Machine-learning estimates, not calculations

polar orthorhombic HfO2, C at an O site paired with Cu on the Hf site
functional: ML-estimated HSE06
remark: shallow levels aren't counted
-1/-2 thermodynamic level (from VBM): 3.9 eV

bulk hexagonal BN, Si substituting for B next to a Cl atom at an interstitial site
functional: ML-predicted HSE06
E_B (neutral): 2.32 eV

α-Al2O3, Nb_Al bound to a nearest-neighbour Al vacancy, q = -1
functional: surrogate r2SCAN
diffusion barrier: 2.76 eV

Si (Fd-3m), vacancy-mediated vanadium diffusion on the Si sublattice, diamond-cubic, q=+2
functional: ML-estimated r2SCAN
migration barrier: 1.82 eV

alpha-CaF2, N-on-F substitution immediately neighbouring the Ga-on-Ca substitution
functional: ML-predicted HSE06
energy released by the reaction Ga_Ca(+1) + N_F(0) → Ga_Ca–N_F(+1): 1.21 eV

GeO2 (P42/mnm), interstitial In diffusion, rutile, charge +1
functional: estimated HSE06
rate-limiting migration barrier: 0.73 eV

monoclinic ZrO2, Be_Zr-Cd_Zr pair
functional: surrogate HSE06
pair binding energy for a Fermi level at the host's own trapped hole's level: 0.74 eV

Ge-I, nearest-neighbor pair of a H atom at an interstitial site and O in place of one Ge atom
functional: estimated HSE06
reaction energy gain for O_Ge(0) + H_i(+1) → O_Ge–H_i(+1): 2.05 eV

Al (Fm-3m), P migration by the vacancy mechanism, fcc, on Al's site, paired with a vacancy of Al
functional: ML-predicted r2SCAN
energy barrier for diffusion (excluding formation): 0.9 eV

3C-SiC, interstitial Fe atoms in the +1 charge state
functional: ML-estimated r2SCAN
hopping barrier for long-range diffusion: 2.44 eV

zinc-blende GaAs (F-43m), complex of a single Li atom replacing Ga and the Be_Ga substitutional defect at nearest-neighbour separation
functional: ML-estimated HSE06
neutral-state association energy: 0.18 eV

Hf0.5Zr0.5O2 in hafnia's polar orthorhombic form, with Hf and Zr in alternate (001) planes, single Al atom replacing Zr with Cu on the Hf sublattice as its nearest neighbour
functional: ML-predicted HSE06
remark: shallow levels aren't counted
ε(0/-1) measured down from the conduction band edge: 4.5 eV

beta-Si3N4 (P63/m), Al-on-Si substitution paired with Zr substituting for Si at nearest-neighbour distance
functional: ML-HSE06
remark: shallow levels aren't counted
ε(0/-1) referenced to the valence band edge: 0.69 eV

wurtzite GaN (P63mc), 1NN complex of Ta occupying one Ga site with Mg substituting for Ga
functional: ML-predicted HSE06
binding energy (positive if they attract) (Mg_Ga(-1) + Ta_Ga(+2) → Mg_Ga–Ta_Ga(+1)): 1.04 eV

bulk 2H-WSe2, Cl_i defect adjacent to Zn at a site normally held by W
functional: ML-estimated HSE06
E_B (neutral): 1.91 eV

2H-MoS2 (P63/mmc), one Sc atom in place of a host Mo atom paired with substitutional Zn on the Mo site at nearest-neighbour distance
functional: ML-HSE06
binding energy for all-neutral constituents: 0.65 eV

wurtzite ZnO, Sr_Zn bound to a nearest-neighbour Zn vacancy, q = -2
functional: ML-predicted r2SCAN
migration energy: 1.42 eV

A-type La2O3, Te occupying one O site and one Cr atom in an interstitial position on neighbouring sites
functional: ML-HSE06
binding energy of the pair in charge state +8: -1.73 eV

tetragonal SrTiO3 (I4/mcm), C_Ti-Li_Sr pair
functional: ML-predicted HSE06
remark: shallow levels aren't counted
ε(0/-1) referenced to the valence band edge: 0.6 eV

cuprite Cu2O, substitutional Nb on the Cu site and Si on the O sublattice side by side
functional: surrogate HSE06
remark: shallow levels aren't counted
energy of the +1/0 transition above the valence band top: 1.7 eV

wurtzite BeO (P63mc), cadmium in place of one beryllium atom next to substitutional lanthanum on the beryllium sublattice
functional: estimated HSE06
binding energy at E_F = the valence band's top: -0.68 eV

C (Fd-3m), nearest-neighbor pair of Sb substituting for C and S substituting for C
functional: ML-estimated HSE06
defect-pair binding energy for S_C(+2) + Sb_C(+1) → S_C–Sb_C(+3): -3.34 eV

α-quartz SiO2, complex of the As_Si substitutional defect and Ca at a site normally held by Si at nearest-neighbour separation
functional: estimated HSE06
binding energy (attraction positive) for As_Si(+1) + Ca_Si(-2) → As_Si–Ca_Si(-1): 2.58 eV

zinc-blende InP (F-43m), As_In substitutional defect as a nearest neighbour of a single P atom replacing In
functional: ML-HSE06
binding energy (positive if they attract) (As_In(0) + P_In(0) → As_In–P_In(0)): 0.57 eV